* Fe3Si on Si(001), with segregated La: ML-r2SCAN with HSE06 band edges (remark: this method failed a lab check) n-type Schottky barrier height 0.32 eV
* film of Y$_{2}$In on β-Ga$_{2}$O$_{3}$(100): ML-r2SCAN with HSE06 band edges (remark: this method failed a lab check) n-type Schottky barrier height 0.06 eV
* film of ZrBi on SiGe(001): ML-r2SCAN with HSE06 band edges (remark: this method failed a lab check) n-type Schottky barrier height 0.44 eV
* film of LaRh$_{2}$ on SiGe(110): ML-r2SCAN with HSE06 band edges (remark: this method failed a lab check) n-type Schottky barrier height 0.71 eV
* Ta2Ni on CdSe(0001): ML-r2SCAN with HSE06 band edges (remark: this method failed a lab check) n-type Schottky barrier height -0.45 eV
* film of Hf$_{5}$Ga$_{3}$ on AlGaAs$_{2}$(001): ML-r2SCAN with HSE06 band edges (remark: this method failed a lab check) n-type Schottky barrier height 0.80 eV
* YB2 on AlGaSb2(001): ML-r2SCAN with HSE06 band edges (remark: this method failed a lab check) n-type Schottky barrier height 0.38 eV
* film of Hf$_{3}$Si$_{2}$ on 3C-SiC(001): ML-r2SCAN with HSE06 band edges (remark: this method failed a lab check) n-type Schottky barrier height 0.41 eV
* film of Y$_{2}$C on α-Ga$_{2}$O$_{3}$(11$\bar{2}$0): ML-r2SCAN with HSE06 band edges (remark: this method failed a lab check) n-type Schottky barrier height 0.23 eV
* Nb3Pt on ZnO(0001): ML-r2SCAN with HSE06 band edges (remark: this method failed a lab check) n-type Schottky barrier height -0.68 eV
* film of Pd$_{5}$B$_{2}$ on Si(111): ML-r2SCAN with HSE06 band edges (remark: this method failed a lab check) n-type Schottky barrier height 0.62 eV
* film of Au$_{3}$Zn on 4H-SiC(000$\bar{1}$): ML-r2SCAN with HSE06 band edges (remark: this method failed a lab check) n-type Schottky barrier height 1.59 eV